# Values estimated by a neural network for possibly hypothetical materials

At the ML-r2SCAN with hybrid band edges level, the a-Y0.6Ti0.4O1.7/GaN interface (remark: a learned potential made the glass; this method failed a lab check) shows an electron injection barrier of 1.2 eV.

According to ML-r2SCAN, BaLi4Cd2SnB2Te10 (P-1) has a shear elastic modulus of 10 GPa.

According to ML-r2SCAN, Zr7CeO16 (P1, #1) has a predicted energy gap of 2.3 eV.

According to ML-HSE06, Si at the Ga position in GaInBa2O5 (Imma, #74) (remark: further charges may be stable) has a (0/+1) level relative to the valence band maximum of 2.9 eV.